Estimated by a model fitted to DFT

formula  system  theory  remark  transition level above valence band (+1/-1) [eV]
cubic indium sesquioxide  interstitial Ni atom paired with a missing In atom (Ni_i–V_In)  surrogate hybrid DFT (HSE06)  shallow levels aren't counted  1.19